Machine-learning estimates, not calculations

[ML-r2SCAN] ZrO2, diffusing Pt interstitials with charge +4, tetragonal: diffusion barrier = 2.69 eV
[ML-estimated r2SCAN] Al2O3 in R-3c, Fe atom at an interstitial site, q = 0, corundum: migration energy = 2.08 eV
[estimated r2SCAN] SiC in P63mc, Co migration by the vacancy mechanism, 4H, on Si's site, paired with a vacancy of Si, charge -1: migration barrier = 3.7 eV